Output of a DFT surrogate for possibly hypothetical materials (not first-principles results):

* Ga0.8125Al0.1875P/Ga0.5Al0.5P heterojunction grown on In0.0625Al0.9375P(001): ML-HSE06 with spin–orbit coupling (remark: this method failed a lab check) CBM of the second layer relative to the first layer -0.16 eV